At the ML-r2SCAN+rVV10 level, TiTe2 (titanium ditelluride) [P-3m1] shows an orientation-averaged linear expansion coefficient α(300 K) of 16.9 ppm/K. At the ML-DFT-HSE06 level, AcBiCr2O6 [R3] shows an optical permittivity ε_opt of 5.60. At the ML-r2SCAN with HSE06 band edges level, an ErGa3 contact to SiGe(001) (remark: this method failed a lab check; 4f levels left out) shows an n-type Schottky barrier of 0.39 eV. According to ML-DFT-HSE06, Er2ZrSi6Ir3Rh6 [P-4m2] (remark: 4f levels left out) has a predicted band gap of 0.00 eV. At the ML model of a dielectric-dependent hybrid with spin–orbit coupling level, β-Al1.5In0.25Ga0.25O3/β-AlGaO3 on β-Ga2O3(−201) (remark: this method failed a lab check) shows a CBO (second layer − the first layer) of -0.20 eV. According to ML-r2SCAN with HSE06 band edges, an ErAu contact to beryllium telluride (001) (remark: this method failed a lab check; 4f levels left out) has an n-type Schottky barrier of 1.21 eV. At the ML-DFT-r2SCAN level, the crystalline TaTi/a-Al2O3 interface (remark: a learned potential made the glass; this method failed a lab check) shows a WF_eff of 3.81 eV. At the ML-HSE06 with spin–orbit coupling level, GaSb/GaP0.0625Sb0.9375 on GaSb(001) (remark: this method failed a lab check) shows a VBO (first layer − the second layer) of 0.02 eV. According to ML-r2SCAN with HSE06 band edges, an Yb3Ge5 contact to zinc oxide (000-1) (remark: this method failed a lab check) has an n-type Schottky barrier of 0.04 eV. At the ML-DFT-r2SCAN level, a ruthenium dioxide contact to boron arsenide (110) shows a γ_int of -2.44 J/m2. At the ML-HSE06 with spin–orbit coupling level, the In0.5625Al0.25Ga0.1875As/In0.625Al0.375As heterojunction on a (001) InP substrate (remark: this method failed a lab check) shows a CBO (second layer − the first layer) of 0.13 eV. At the ML-RPBE level, the (110) surface of TaNbFe2Cu2Pt10 [Amm2] shows an O adsorption energy (RPBE) of -0.22 eV. At the ML-r2SCAN+rVV10 level, Rb11Fe4Sb7S22 [Pnma] shows a CBM effective mass of 9.9 m_e. At the ML-DFT-r2SCAN level, the (0001) surface of Sr2Pb(AsO4)2 [R-3m] shows an ionization energy of 4.99 eV. According to ML-HSE06 with spin–orbit coupling, In0.0625Al0.9375As0.25Sb0.75/InAs0.8125P0.1875 on GaSb(110) (remark: this method failed a lab check) has a VBO (first layer − the second layer) of 0.19 eV. At the ML-r2SCAN+rVV10 level, amorphous Ge39In35Sn17Si9 oxide (remark: a learned potential made the glass) shows a formation energy per atom of -1.85 eV atom⁻¹. According to ML-r2SCAN+rVV10 with HSE06 band edges, SrHg(110) (Pm-3m) on calcium tungstate (001) (I41/a) (remark: this method failed a lab check) has an n-type Schottky barrier of 0.45 eV. At the ML-RPBE level, the (0001) surface of Co2Sb3 [R-3c] shows a workfunction of 4.35 eV. According to ML-r2SCAN+rVV10, Ce2Th3ZrTeO14 [P2/c] has a CBM effective mass of 27.4 m_e. According to ML-r2SCAN+rVV10, monolayer BiOCl on Au(110) has an energy per unit area to separate the interface into unrelaxed slabs of 0.44 J/m2. According to ML-HSE06 with spin–orbit coupling, the Si0.0625Ge0.9375/Al0.5625Ga0.4375As heterojunction on a (001) GaAs substrate (remark: this method failed a lab check) has a CBO (second layer − the first layer) of 0.25 eV. According to ML-r2SCAN+rVV10, amorphous Lu62Ba38 oxide (remark: a learned potential made the glass) has a formation energy per atom of -3.42 eV atom⁻¹. At the ML-DFT-r2SCAN level, a-Mg0.52Si0.41Ti0.07OxNy (N/(N+O) = 0.4) (remark: a learned potential made the glass) shows a formation energy per atom of -2.18 eV atom⁻¹. According to ML-DFT-r2SCAN, the crystalline Zr3WC4/a-ZrO2 interface, with 2 O/nm² at the interface (remark: a learned potential made the glass) has a work per unit area to separate the interface without relaxation of 4.02 J/m2. According to ML-r2SCAN+rVV10 with HSE06 band edges, I(i) in Ba2AgSb [Fm-3m] (in the growth that favours it most) (remark: further charges may be stable) has a formation energy ΔEf with the Fermi level at the center of the bandgap of 2.46 eV. According to ML-r2SCAN+rVV10, single-layer zirconium disulfide contacted by titanium nitride (110) has an energy per unit area to separate the interface into unrelaxed slabs of 1.72 J/m2. At the ML-r2SCAN+rVV10 level, a-Al0.52Si0.36Y0.07B0.05OxNy (N/(N+O) = 0.45) (remark: a learned potential made the glass) shows a formation energy per atom of -2.24 eV atom⁻¹. At the ML-r2SCAN+rVV10 with HSE06 band edges level, calcium fluoride (110) (Fm-3m) with an YCuS2(100) (Pnma) overlayer shows a VBO (film − the substrate) of 5.14 eV. According to ML-HSE06 with spin–orbit coupling, the In0.6875Ga0.3125As/In0.6875Al0.3125As heterojunction on a (001) InAs substrate (remark: this method failed a lab check) has a CBO (second layer − the first layer) of 0.38 eV. At the ML-r2SCAN+rVV10 with HSE06 band edges level, nickel diantimonide (101) (Pnnm) on magnesium cyanamide (11-20) (R-3m), coincidence cell 2 (remark: this method failed a lab check) shows an n-type Schottky barrier of 3.18 eV. According to ML-r2SCAN+rVV10, a-B52O7Si41 (density 2.305 g/cm³) (remark: a learned potential made the glass) has a Young's modulus of elasticity of 156 GPa. According to ML-r2SCAN+rVV10 with HSE06 band edges, scandium niobate (110) (P2/c) with a rubidium calcium fluoride (110) (Pm-3m) overlayer has a VBO (film − the substrate) of -2.11 eV.